Estimates, from a fitted model

# ML-estimated ionization energy [electronvolts]; ML-estimated enthalpy of formation from the elements [eV/atom]; ML-estimated band gap energy [electronvolts]; ML-estimated volume modulus [GPa]; ML-estimated shear modulus G [GPa]
SrZn<sub>2</sub>P<sub>1.92</sub>As<sub>0.08</sub> is 4.8 -0.81 1.62 67 45.4
AlS (aluminum monosulfide) is 6.6 -1.22 2.64 31.9 21.3
P<sub>2</sub>H<sub>18</sub>CeC<sub>6</sub>Br<sub>4</sub> is 6.0 -0.38 2.83 10.8 6.5
Ca3 In2 P4 is 4.4 -0.95 1.48 55 33.2
Bi1 Ga3 S3 is 5.6 -0.73 1.48 40.8 19.7
La1 Na1 Sm2 Te5 is 5.0 -1.59 1.14 35.6 19.1
Ge1 Sb2 Zn1 is 4.9 -0.08 0.54 57 28.6
Pc CH<sub>6</sub>NSeCl<sub>3</sub> is 6.7 -0.39 3.24 10.4 5.0
RbPbCl<sub>3</sub> (rubidium lead trichloride) is 7.0 -1.63 3.19 20.0 8.7
Cu1 F1 Pb1 S1 is 5.2 -1.13 1.84 68 27.2
As1 In1 S3 is 6.3 -0.43 1.98 31.4 17.1
Cd1 I1 is 6.1 -0.51 2.48 20.0 8.7
As0.24P0.76 is 5.1 -0.04 0.27 31.0 23.6
As2 Eu1 Mg2 is 3.7 -1.11 1.17 49.0 37.0
Ti<sub>0.1</sub>Mo<sub>0.9</sub>Cl<sub>3</sub> is 6.9 -1.22 1.80 16.8 9.4
Dy3 Ge3 P7 is 5.0 -0.82 0.94 75 42.3
Sn<sub>2</sub>Se<sub>3</sub> (tin sesquiselenide) is 5.1 -0.44 0.78 32.5 14.6
Ni3CuH4SO5 is 5.6 -1.04 1.91 69 36.0
BaNiSeF is 4.2 -2.17 1.38 63 28.2